These calculated values have been blurred a little, so none is exact

Formula  Space group  Case  Theory  Remark  Result
3C-SiC  F-43m  P in place of one Si atom next to the Si vacancy  approximate HSE06  P_Si–v_Si can rearrange into a lower defect  0/-1 thermodynamic level (from VBM) 1.66 eV
zircon-type HfSiO4  -  Ti_Hf substitution next to an extra, interstitial H atom  approximate HSE06  -  binding energy of the complex formed via Ti_Hf(-1) + H_i(+1) → Ti_Hf–H_i(0) 0.55 eV
orthorhombic Si2N2O  -  P on Si's site next to interstitial H  approximate HSE06  P_Si–H_i(+2) is lower with its parts further apart  position of the +2/0 level above the VBM 2.93 eV
In2O3  -  Mn atom at an interstitial site [+3], bixbyite, unpaired electrons: 4  approximate r2SCAN  r2SCAN's barrier changed by +0.40 eV from the smaller supercell to the larger, so it may not be converged in the cell's size  energy barrier for diffusion (excluding formation) (in all three dimensions) 0.55 eV
monoclinic HfO2  -  substitutional zirconium on the hafnium sublattice beside strontium on the hafnium site  approximate HSE06  the host may rearrange around Sr_Hf(0)  energy lowering upon pairing, Sr_Hf(0) + Zr_Hf(0) → Sr_Hf–Zr_Hf(0) -0.52 eV
Si  -  Bi_Si–V_Si complex [+1], diamond-cubic  approximate HSE06  r2SCAN's barrier changed by -0.30 eV from the smaller supercell to the larger, so it may not be converged in the cell's size; In r2SCAN, at the lowest form, the triplet lies only +0.11 eV from the closed shell before it relaxes, and it has a path only in the smaller cell  migration barrier (in all three dimensions) 1.78 eV
monoclinic ZrO2  -  F interstitial beside Sr in place of one Zr atom  approximate HSE06  Sr_Zr–F_i(0) can rearrange into a lower defect; the host may rearrange around Sr_Zr–F_i(0); Sr_Zr–F_i(-1) can rearrange into a lower defect; the host may rearrange around Sr_Zr–F_i(-1); Sr_Zr–F_i can rearrange into a lower defect  transition level above valence band (0/-1) 0.66 eV
w-AlN  -  N_i interstitial beside B on the Al site  approximate HSE06  -  CBM-referenced depth of ε(+3/+2) 4.94 eV
Hf0.5Zr0.5O2 in hafnia's polar orthorhombic form, with Hf and Zr in alternate (001) planes  -  Ga_Hf-Ti_Hf complex  approximate HSE06  -  complex binding energy, Ga_Hf(-1) + Ti_Hf(-1) → Ga_Hf–Ti_Hf(-2) -0.18 eV
alpha-quartz SiO2  -  nearest-neighbour configuration of a vacancy left by a missing Si atom and the V_O defect  approximate HSE06  -  neutral complex dissociation energy 4.41 eV
InGaZnO4  P2/m  nearest-neighbor pair of Sn on the In site and Sn replacing a Ga atom, an ordered alloy  approximate HSE06  -  binding energy with the Fermi level at the conduction band's bottom -0.44 eV
α-Al2O3  -  one C atom in place of a host O atom adjacent to a single Ti atom replacing Al  approximate HSE06  -  complex binding energy for total charge 0 1.38 eV
wurtzite GaN  P63mc  Sn on the Ga site beside Be in place of one Ga atom  approximate HSE06  -  neutral-state association energy 3.09 eV
TiO2  -  P interstitial [+5], rutile  approximate r2SCAN  In r2SCAN a form with the displaced host atom further from the guest, or the host further rearranged, lies up to 0.5 eV below the lowest compact form  long-range migration barrier (along [0 0 1]) 0.96 eV
hexagonal La2O3  -  F on O's site next to N on O's site  approximate HSE06  the host may rearrange around F_O–N_O(+5); F_O–N_O(+5) may not be converged; F_O–N_O(+3) has rearranged away from the named sites; the host may rearrange around F_O–N_O(+3)  transition level below conduction band (+5/+3) 3.62 eV
diamond  -  N on the C sublattice directly beside Sn at a site normally held by C  approximate HSE06  -  ε(+1/0) above the valence band maximum 3.23 eV